Learned estimates of DFT results for possibly hypothetical materials

ML-r2SCAN meta-GGA gives Ba<sub>4</sub>AgLaO<sub>6</sub> (space group Cmcm, no. 63) an optical dielectric constant of 4.4.

ML-r2SCAN meta-GGA predicts that KBe<sub>2</sub>AlSe<sub>4</sub> (space group Pc, no. 7) has an ε<sub>∞</sub> (r2SCAN) of 4.9.

ML-r2SCAN meta-GGA gives TiH<sub>4</sub>C<sub>11</sub>S<sub>2</sub>O<sub>6</sub> (space group I-42m, no. 121) an ε<sub>∞</sub> (r2SCAN) of 3.3.

ML-HSEsol predicts that Cu2CdHfS4 (space group I-4) has an optical dielectric constant of 6.1.

ML-HSE06 hybrid DFT predicts that Ta<sub>6</sub>GeSb<sub>4</sub>O<sub>19</sub> (space group P1, no. 1) has an optical dielectric constant of 5.6.

ML-HSE06, on the structure from r²SCAN+U predicts that Ca3NiO4 (space group Pm-3m) has an optical dielectric constant of 3.9.

ML-r2SCAN meta-GGA predicts that ZrCO<sub>3</sub> (space group Cc, no. 9) has an ε<sub>∞</sub> (r2SCAN) of 4.1.

ML-HSE06 hybrid DFT gives BaCa2(AsO4)2 (space group R-3m) an optical dielectric constant of 3.2.

ML-r2SCAN meta-GGA gives Ba<sub>2</sub>Tl<sub>2</sub>O<sub>5</sub> (space group Ima2, no. 46) an ε<sub>∞</sub> (r2SCAN) of 5.3.

ML-HSE06 hybrid DFT predicts that RbBeInF<sub>6</sub> (space group C2/m, no. 12) has an optical dielectric constant of 2.0.

ML-HSE06 hybrid DFT gives BaAg<sub>2</sub>SnTeO<sub>3</sub> (space group P1, no. 1) an optical dielectric constant of 5.4.

ML-r2SCAN meta-GGA gives PbS<sub>2</sub> (space group I-42d, no. 122) an ε<sub>∞</sub> (r2SCAN) of 7.8.

ML-r2SCAN meta-GGA predicts that BaBeSnP<sub>2</sub>O<sub>8</sub> (space group P-1, no. 2) has an ε<sub>∞</sub> (r2SCAN) of 3.0.

ML-HSE06 hybrid DFT gives CaGdCuSe<sub>2</sub>S (space group Cmcm, no. 63) an optical dielectric constant of 6.7.

ML-r2SCAN meta-GGA gives TlAlTe<sub>2</sub> (space group I4/mcm, no. 140) an ε<sub>∞</sub> (r2SCAN) of 10.

ML-r2SCAN meta-GGA predicts that KBaGd<sub>2</sub>ONI<sub>4</sub> (space group C2/m, no. 12) has an ε<sub>∞</sub> (r2SCAN) of 4.2.